Estimates, from a fitted model

Columns: ML-estimated bulk modulus K [GPa]; ML-estimated Debye temperature [K]; ML-estimated thermal conductivity k [W m⁻¹ K⁻¹]
F6 Mo1 Rb2, 23 229 1.76
Mg$_{0.975}$Rh$_{0.0306}$Al$_{0.0714}$Si$_{0.922}$O$_{2.974}$ (Pnma, No. 62), 180 854 6.9
Zr$_{6}$FeAs$_{0.7}$Bi$_{1.3}$, 110 292 8.4
Ba$_{0.18}$K$_{0.82}$Fe$_{2}$As$_{2}$, 46 252 2.87
P2 Te3, 28 176 1.65
Mg$_{0.27}$Fe$_{0.73}$O, 150 543 6.3
Fe$_{2.925}$Sr$_{0.0486}$Ca$_{0.0324}$Mg$_{0.069}$Al$_{1.9}$Si$_{3}$O$_{12}$, 180 713 4.31
C1 Ce1 I1, 31 172 3.97
Si2F2O3, 29 414 4.57
Sc4GeTe6Se, 41 229 1.15
Ba3 Ir1 O5, 100 297 1.49
SrGa$_{2}$Bi$_{1.94}$Fe$_{0.06}$O$_{7}$ (R32, No. 155), 71 281 1.48
Nb$_{0.05}$Ta$_{0.95}$C$_{0.964}$, 340 599 51
Al$_{2}$Si$_{0.935}$O$_{4.408}$F$_{1.41}$H$_{0.59}$, 150 801 6.3
Tm3IrO7, 160 385 3.24
Fe$_{0.9}$Ni$_{0.1}$, 150 421 54
Al2 F9 Fe1 (P-3m1, No. 164), 63 539 5.3
C1 Fe2 In1, 150 378 12.1
Ba2 Cu3 O7 Sc1 (Pmmm, No. 47), 110 410 4.80
CaSi$_{1.9}$Sn$_{0.1}$, 60 425 11.9
Ta$_{0.97}$Ti$_{0.03}$N$_{0.927}$, 330 454 43.9
Cu1 O2 Zn1 (Pnma, No. 62), 120 391 5.6
F5 I1 Pb2 Sn1, 29 151 0.58
Fe1 Si2 Y2, 100 404 3.34
Ru2C (P63/mmc), 310 480 20.2